Crystal & Space group & Functional & Total integrated IR intensity [km/mol] \\
\hline
MnTi$_{2}$O$_{6}$ & P-3m1 & ML-r2SCAN+U+rVV10 and HSE06 & 18539 \\